| Crystal | Space group | Method | E(lowest non-FM order) − E(FM) [meV per magnetic atom] |
|---|---|---|---|
| Cu<sub>2</sub>ZnTiO<sub>5</sub> (copper zinc titanium oxide) | Cmmm | ML-r²SCAN+U | -23 |